| Formula | Method | Remark | Result |
|---|---|---|---|
| ZnCdSe (43.75% Zn)/Hg0.4375Cd0.4375Mg0.125S0.6875Se0.125Te0.1875 heterojunction, strained to AlAs0.5625Sb0.4375 (001) | ML-HSE06+SOC | this method failed a lab check | VBO (Zn0.4375Cd0.5625Se − Hg0.4375Cd0.4375Mg0.125S0.6875Se0.125Te0.1875) -0.2 eV |
| InAlP (75% In)/GaAsSb (56.25% Sb) heterojunction, strained to InP (001) | ML-HSE06+SOC | this method failed a lab check | VBO (In0.75Al0.25P − GaAs0.4375Sb0.5625) -0.9 eV |
| MgSeTe (6.25% Te)/In0.375Al0.625As0.75P0.25 heterojunction, strained to InP (001) | ML-HSE06+SOC | this method failed a lab check | VBO (MgSe0.9375Te0.0625 − In0.375Al0.625As0.75P0.25) -1.2 eV |
| Hg0.6875Zn0.3125S0.0625Te0.9375/CdTe heterojunction, strained to CdTe (110) | ML-HSE06+SOC | this method failed a lab check | VBO (Hg0.6875Zn0.3125S0.0625Te0.9375 − CdTe) 0.4 eV |